Values estimated by a neural network for possibly hypothetical materials (not first-principles results):

crystal & symmetry & system & functional & result \\
\hline
orthorhombic FeBiSn$_2$S$_5$ & Cmc2$_1$ & temp. 300 K & ML-r2SCAN+rVV10 & isotopically pure κ$_{ph}$ 0.99 W m-1 K-1 \\
trigonal Ga$_4$Sc$_2$O$_9$ & P$\bar{3}$c1 & - & ML-DFT (r2SCAN) & isotopically pure average lattice thermal conductivity at 300 K (r2SCAN, BTE) 7.1 W m-1 K-1 \\
CeGaTeSe & R3m & temperature: 300 & ML-r2SCAN+rVV10 & isotopically pure average lattice thermal conductivity at 300 K (r2SCAN, BTE) 2.10 W m-1 K-1 \\
tetragonal Pb$_2$TiHfSe$_6$ & P4$_2$/mmc & temp. 300 K & ML-r2SCAN+rVV10 & isotopically pure κ$_{ph}$ 0.85 W m-1 K-1 \\
tetragonal GaAg$_2$BS$_4$ & I$\bar{4}$ & - & ML-DFT (r2SCAN) & isotopically pure average lattice thermal conductivity at 300 K (r2SCAN, BTE) 0.96 W m-1 K-1 \\
monoclinic ordered NaSb$_{1.5}$P$_{1.5}$ & C2/m & temp. 300 K & ML-DFT (r2SCAN) & isotopically pure κ$_{ph}$ 1.08 W m-1 K-1 \\
orthorhombic ZrPtZn$_2$N$_4$ & Pmn2$_1$ & - & ML-DFT (r2SCAN) & isotopically pure average lattice thermal conductivity at 300 K (r2SCAN, BTE) 15.0 W m-1 K-1 \\
monoclinic Ga$_2$Cu$_2$SeS$_3$ & C2 & - & ML-DFT (r2SCAN) & isotopically pure average lattice thermal conductivity at 300 K (r2SCAN, BTE) 9.2 W m-1 K-1 \\
orthorhombic bismuth chromite & - & temp. 300 K & ML-DFT (r2SCAN) & isotopically pure κ$_{ph}$ 2.51 W m-1 K-1 \\
orthorhombic Cd$_3$Cs$_2$S$_4$ & Ibam & - & ML-r2SCAN+rVV10 & isotopically pure average lattice thermal conductivity at 300 K (r2SCAN, BTE) 0.78 W m-1 K-1 \\
rhombohedral BaSr$_2$P$_2$O$_8$ & R$\bar{3}$ & temp. 300 K & ML-r2SCAN+U & isotopically pure κ$_{ph}$ 1.67 W m-1 K-1 \\
Be23CrO24 & P3m1 & at 300 K & ML-DFT (r2SCAN) & isotopically pure κ$_{ph}$ 48 W m-1 K-1 \\
monoclinic Mg$_2$Ca$_3$P$_4$ & C2/m & temp. 300 K & ML-r2SCAN+rVV10 & isotopically pure κ$_{ph}$ 4.6 W m-1 K-1 \\
orthorhombic PdNa$_2$S$_2$ & Cmc2$_1$ & temp. 300 K & ML-DFT (r2SCAN) & isotopically pure κ$_{ph}$ 2.58 W m-1 K-1 \\
BiAl₂Sb & No. 115 & evaluated at temperature T = 300 K & ML-r2SCAN+rVV10 & isotopically pure κ$_{ph}$ 27.6 W m-1 K-1 \\
monoclinic Ga$_2$AlAs$_3$ & Cc & temp. 300 K & ML-r2SCAN+rVV10 & isotopically pure κ$_{ph}$ 35 W m-1 K-1 \\
orthorhombic yttrium(III) telluride & Fddd & - & ML-DFT (r2SCAN) & isotopically pure average lattice thermal conductivity at 300 K (r2SCAN, BTE) 2.71 W m-1 K-1 \\
monoclinic Na$_4$SiGe$_2$S$_6$ & C2 & - & ML-DFT (r2SCAN) & isotopically pure average lattice thermal conductivity at 300 K (r2SCAN, BTE) 0.93 W m-1 K-1 \\
Mg35ZnSe28S8 & R3m & - & ML-DFT (r2SCAN) & isotopically pure average lattice thermal conductivity at 300 K (r2SCAN, BTE) 11.5 W m-1 K-1 \\
orthorhombic Pb$_3$Li$_{14}$K$_2$O$_{14}$ & Immm & temp. 300 K & ML-DFT (r2SCAN) & isotopically pure κ$_{ph}$ 2.33 W m-1 K-1 \\
Ag8SnSe6 & Pmn21 & - & ML-DFT (r2SCAN) & isotopically pure average lattice thermal conductivity at 300 K (r2SCAN, BTE) 0.255 W m-1 K-1 \\
cubic ordered ZnS$_{0.75}$Se$_{0.25}$ & P$\bar{4}$3m & - & ML-r2SCAN+rVV10 & isotopically pure average lattice thermal conductivity at 300 K (r2SCAN, BTE) 23.3 W m-1 K-1 \\
monoclinic HfSi$_2$O$_6$ & C2/c & temp. 300 K & ML-DFT (r2SCAN) & isotopically pure κ$_{ph}$ 9.9 W m-1 K-1 \\
monoclinic BiLaSr$_2$Te$_6$ & P2$_1$/c & - & ML-DFT (r2SCAN) & isotopically pure average lattice thermal conductivity at 300 K (r2SCAN, BTE) 0.60 W m-1 K-1 \\
rhombohedral ZrScY$_2$O$_5$N & R3m & temp. 300 K & ML-DFT (r2SCAN) & isotopically pure κ$_{ph}$ 8.9 W m-1 K-1 \\
AgSnO₅P & No. 15 & evaluated at temperature T = 300 K & ML-DFT (r2SCAN) & isotopically pure κ$_{ph}$ 2.05 W m-1 K-1 \\
orthorhombic MgNdCsTe$_3$ & Cmcm & temp. 300 K & ML-r2SCAN+rVV10 & isotopically pure κ$_{ph}$ 0.92 W m-1 K-1 \\
monoclinic Na$_4$Ba$_4$N$_2$O$_{11}$ & C2/c & temp. 300 K & ML-DFT (r2SCAN) & isotopically pure κ$_{ph}$ 1.11 W m-1 K-1 \\
FeVO4 & P3121 & at 300 K & ML-r2SCAN+rVV10 & isotopically pure κ$_{ph}$ 1.77 W m-1 K-1 \\
rhombohedral ZrGeTe$_3$ & R$\bar{3}$ & temp. 300 K & ML-r2SCAN+rVV10 & isotopically pure κ$_{ph}$ 2.37 W m-1 K-1 \\
orthorhombic Nb$_3$HfCaSbS$_9$ & Pnma & temp. 300 K & ML-r2SCAN+rVV10 & isotopically pure κ$_{ph}$ 3.2 W m-1 K-1 \\
triclinic GaInPu$_3$Ac$_3$S$_{12}$ & P$\bar{1}$ & - & ML-r2SCAN+rVV10 & isotopically pure average lattice thermal conductivity at 300 K (r2SCAN, BTE) 1.18 W m-1 K-1 \\